junction between In0.75Ga0.25As0.875Sb0.125 and AlSb, strained to InP0.9375Sb0.0625 (001) / ML-HSE06 + spin-orbit coupling (remark: this method failed a lab check) / electron barrier from In0.75Ga0.25As0.875Sb0.125 into AlSb 1.05 eV
As17Ge28Se9Te46 glass / ML-r2SCAN+D3 (remark: a learned potential made the glass) / E_form 0.05 eV atom⁻¹
RbYSe2 [Fd-3m] / ML-HSE06+D3 / estimated band-gap energy 2.72 eV
tetragonal ZnGa2S4 (100)/rhombohedral Ga2O3 (0001) stack / ML-r2SCAN+rVV10 (remark: this method failed a lab check) / work of separation 0.28 J m-2
La6AuZn [I4/mmm] / ML-r2SCAN / shear modulus 18.4 GPa
Al5In6Hg4N15 [P1] / ML-r2SCANh / static ε_r 14.4
Fe5Co3 (041) surface [Cmmm] / ML-RPBE / *CO adsorption energy ΔE from RPBE -1.40 eV
C16H12N2Ge3 [P-1] / ML-r2SCAN+rVV10 / effective hole mass 6.8 m0
FeNb3(AsO4)6 [R3] / ML-r2SCAN / effective hole mass 16.2 m0
Ca5Ga2Si5AgGe [P4/nmm] / ML-r2SCAN / estimated band-gap energy 0.00 eV
In3Ga4Sn2 [P-1] / ML-r2SCAN / shear modulus 10.0 GPa
CaSnF6 (201) surface [Cmme], from the bulk band edges / ML-r2SCAN / IP 10.17 eV
interface between B0.7Hf0.3O1.2N0.3 and 1L MoS2 / ML-r2SCAN with hybrid band edges (remark: a learned potential made the glass; this method failed a lab check) / electron injection barrier 2.54 eV
MnTiAl [P42/mnm], (210) surface / ML-r2SCAN / γ_surf 1.90 J m-2
Fddd Ag2SO4(011) on Pnma SrHfO3(001) / ML-r2SCAN+rVV10 with HSE06 band edges / hole barrier from Ag2SO4 into SrHfO3 -0.30 eV
tetragonal ZnSiAs2 (100)/orthorhombic Ba2ZnBi2 (010) heterojunction / ML-r2SCAN+rVV10 with HSE06 band edges / hole barrier from ZnSiAs2 into Ba2ZnBi2 -0.91 eV
Na2CdGeTe3S [Cm], H_{i} defect, in the growth regime where the defect forms most readily / ML-r2SCAN with HSE06 band edges (remark: further charges may be stable) / defect formation energy E^f for a mid-gap Fermi level 1.35 eV
BaTi3C2N2 [R-3m] / ML-r2SCAN / shear modulus 126 GPa
elemental phosphorus [Cmce], rhodium dissolved at low concentration / ML-r2SCAN+rVV10 / solution energy relative to the elemental solute 0.17 eV
Zr2GeTe [R3m] / ML-LDA / formation energy -0.93 eV atom⁻¹
Al2GeO5 (010) surface [Pnma] / ML-r2SCAN / IP 8.24 eV
La8CuMn7O24 [Pm-3m] / ML-r2SCAN+U / compression modulus 182 GPa
amorphous Sn70Mg18W12 oxynitride with 50% N / ML-r2SCAN+rVV10 (remark: a learned potential made the glass) / E_form -1.18 eV atom⁻¹
Sc6P5Au [C2/m] / ML-r2SCAN+rVV10 / estimated band-gap energy 0.00 eV